Machine-learning estimates for materials that may not exist:

When Ge5H9N2O8Y [C2221] is calculated with ML-r²SCAN+rVV10, the energy distance from the lowest conduction band to the next is 0.28 eV.
We ran ML-r²SCAN+rVV10 on LuTaO4 [C2/c] and found that its V/N is 11.6 Å3/atom.
We ran ML-r²SCAN+U on NiWO4 [P2/c] (for T = 300 K) and found that its phonon frequency below which 50% of the heat is carried is 69.7 1/cm.
When Sn3Zn7 [C2/m] is calculated with ML-DFT-r2SCAN, the bulk modulus B is 61 GPa.
We ran ML-DFT-r2SCAN on SrCaNi2As2 [P-3m1] and found that its daylight transmittance of a 10 nm film is 50.2 %.
We ran ML-DFT-r2SCAN on RhTaGa3 [C2/m] and found that its minimum Drude plasma frequency over polarization directions is 2.61 eV.
We ran ML-DFT-r2SCAN on Y3Au4Si4 [Immm] and found that its root-mean-square Fermi velocity is 5.77 ×10⁵ m/s.
We ran ML-DFT-r2SCAN on CuSeO4 [P222] (for T = 300 K) and found that its phonon frequency below which 50% of the heat is carried is 49.8 1/cm.
We ran ML-r²SCAN+U on CdCoO3 [C2/c] and found that its elastic constant C33 is 224 GPa.
When Zr3Co7Ir2 [R3] is calculated with ML-DFT-r2SCAN, the saturation magnetization is 0.681 T.
When YRuPZr [P4/nmm] is calculated with ML-DFT-r2SCAN, the maximum plasma frequency is 3.61 eV.
We ran ML-DFT-r2SCAN on KHg2-type SrAl2 and found that its elastic constant C66 is 42.1 GPa.
When C7H9PdIN [P-1] is calculated with ML-r²SCAN+rVV10 shifted to the HSE06 gap, the estimated absorption onset energy minus bandgap is 0.096 eV.
We ran ML-DFT-r2SCAN on Al4Ge3W35N14 [P4/mbm] and found that its net spin moment is 0.000 Bohr magnetons per atom.
We ran ML-r²SCAN+rVV10 shifted to the HSE06 gap on C13H22O2 [Cc] and found that its long-wavelength limit of the optical refractive index n∞ is 1.61.
When La12Bi4Rh3S [Im-3m] is calculated with ML-r²SCAN+rVV10, the Young's modulus E is 68 GPa.
We ran ML-r²SCAN+rVV10 on MoO3(100) on RbAu(110) and found that its dipole potential step across the interface is 3.16 eV.
We ran ML-DFT-r2SCAN on La3Ni2Sn3 [Cmcm] and found that its lightness (L*) is 73.8.
When CsHgSmS3 [P21/c] is calculated with ML-r²SCAN + SOC, the SOC-induced conduction-band spin splitting is 0.0 meV.
We ran ML-DFT-r2SCAN on Zn2Ga5Al [Immm] and found that its elastic constant C12 is 55 GPa.
When Hf3Ti6Si2Bi2C2 [Immm] is calculated with ML-DFT-r2SCAN, the Young's modulus E is 164 GPa.
We ran ML-r²SCAN shifted to the HSE06 gap on Lu7ScMo8N24 [Pccm] and found that its index of refraction for c-polarized light (589 nm) is 3.23.
When IrIn8Bi2 [P-1] is calculated with ML-DFT-r2SCAN, the transverse speed of sound is 1.23 km s⁻¹.
When Hf3AgAl3Si2 [P-62m] is calculated with ML-DFT-r2SCAN, the transverse speed of sound is 2.67 km s⁻¹.